Estimates from a network trained on simulations for known or invented materials (not calculations).

At the ML-r2SCAN level, AuNb2Se4(0001) (space group P3m1, no. 156) shows an adsorption energy of S by r2SCAN of 0.47 eV. According to ML-r2SCAN with HSE06's shift, amorphous IGTO (Sn:In:Ga = 63:30:7) (remark: a learned potential made the glass; this method failed a lab check) has a predicted Tauc gap of 2.17 eV. According to ML-r2SCAN, CaSO4 (space group Pmn21) has a hole mass of 5.5 m_e. According to ML-r2SCAN+D3, amorphous As31Ga12S45Se12 (remark: a learned potential made the glass) has a formation energy of -0.21 eV/atom. At the ML-r2SCAN and r2SCAN+rVV10 level, In7Ga5S18 (space group Cm, no. 8) shows an electronic permittivity of 6.04. At the ML-r2SCAN+rVV10 with HSE06 band edges level, the cubic SrTiO3(110)/orthorhombic PtO2(100) heterointerface shows a valence offset (film less substrate) of -0.92 eV. At the ML-r2SCAN level, K3W4O12 (space group P1, no. 1) shows a predicted band gap of 0.00 eV. According to ML-HSE06, Ag2LaGaO4 (space group P-3m1) has an electronic permittivity of 4.45.